Machine-learning estimates, not calculations

At the ML-predicted HSE06 level, K replacing Zr next to the vanadium interstitial in ZrSiO4 in No. 141 shows a pair binding energy for (K_Zr–vanadium_i)^0 from K_Zr^3- + vanadium_i^3+ (energy released on pairing) of 3.48 eV.

According to estimated r2SCAN, N on Si moving with a neighbouring V_Si carrying total charge -2 in SiC in F-43m (3C) has an energy barrier for diffusion (excluding formation) of 5.36 eV.

At the ML-predicted HSE06 level, the Lu_In-Te_O pair in bixbyite In2O3 in Ia-3 (remark: shallow levels aren't counted) shows a ε(+2/0) referenced to the valence band edge of 1.43 eV.

According to surrogate HSE06, a vacant Hf site beside La substituting for Hf in polar orthorhombic HfO2 has a binding energy (positive if they attract) (La_Hf(-1) + v_Hf(-1) → La_Hf–v_Hf(-2)) of 0.54 eV.

According to surrogate HSE06, migration of interstitial Mo in GaP in F-43m (zinc-blende, charge +1) has a diffusion barrier of 1.3 eV.

At the estimated HSE06 level, the P_O-W_Al complex in theta-Al2O3 in C2/m (remark: shallow levels aren't counted) shows a ε(+2/+1) above the valence band maximum of 2.79 eV.

According to estimated HSE06, the Zn_Si-H_i pair in β-Si3N4 in P63/m has a complex binding energy with E_F at the valence band's top of 0.62 eV.

At the ML-predicted HSE06 level, Te at an O site beside S on the O site in α-quartz SiO2 shows a binding energy when E_F lies at the conduction band's bottom of 0.69 eV.

According to estimated HSE06, the Ta_La-O_i complex in A-La2O3 (remark: shallow levels aren't counted) has a location of ε(+2/0) above the valence band edge of 1.81 eV.

At the surrogate HSE06 level, C replacing a S atom paired with a Na atom occupying a Mo site in 2H-MoS2 in P63/mmc shows an energy gain upon C_S(-1) + Na_Mo(-1) → C_S–Na_Mo(-2) of 0.97 eV.

According to surrogate r2SCAN, the interstitial Bi atom in charge state +1 in bixbyite Y2O3 has an energy barrier for diffusion (excluding formation) of 1.14 eV.

At the ML-predicted HSE06 level, cadmium on the hafnium site next to a manganese atom at an interstitial site in Hf0.5Zr0.5O2 in hafnia's polar orthorhombic form, with Hf and Zr in alternate (001) planes (remark: shallow levels aren't counted) shows a location of ε(+4/+3) above the valence band edge of 0.83 eV.